# ML estimates

[ML-r2SCAN meta-GGA] amorphous Zr84Ti16 oxynitride with 43% N (remark: a learned potential made the glass): static dielectric constant = 29.9
[ML-r2SCAN+rVV10] NdCd3PN2 (Pmn21), (310) surface, from the bulk band edges (remark: 4f levels left out): ionization energy = 4.12 eV
[ML-r2SCAN+rVV10 with HSE06 band edges] Pnma LaBO3(101) on Fm-3m Zn2Sn(110), fit 2: valence offset (film less substrate) = -3.22 eV
[ML-r2SCAN meta-GGA] cubic diamond (carbon), B_{C} center (remark: further charges may be stable): transition level above valence band (0/-1) = 0.57 eV
[ML-r2SCAN meta-GGA] amorphous La37Al35Si28 oxide (remark: a learned potential made the glass): formation energy = -3.33 eV/atom
[ML-r2SCAN+rVV10 with HSE06 band edges] P63/mmc WSe2 (0001) with a Fm-3m KCl (110) overlayer: valence offset (film less substrate) = -2.22 eV
[ML-DFT-LDA] TcGaGe (technetium gallium germanide) (Cmcm), (001) slab: surface energy = 1.92 J/m2
[ML-HSE06 + SOC] In0.4375Ga0.5625As0.6875P0.3125/AlGaAs (Al fraction 0.875) heterojunction, coherently strained to (001)-oriented GaAs (remark: this method failed a lab check): electron barrier from the first layer into the second = 0.35 eV
[ML-r2SCAN meta-GGA] K3TmP2O8 (P21/m), pair of Tm_P and P_Tm antisite defects, charge: 0: energy to exchange two nearby atoms = 5.17 eV
[ML-r2SCAN meta-GGA] zirconium (P6/mmm), dilute-limit Al incorporation: heat of solution from its element = -0.75 eV
[ML-r2SCAN meta-GGA] BaCaNb2O6 (barium calcium niobium oxide) (Pmn21), (210) slab: surface energy = 1.27 J/m2
[ML-r2SCAN+rVV10] Cu (001) bonded to PdSi (011) (remark: this method failed a lab check): work of separation = 2.88 J/m²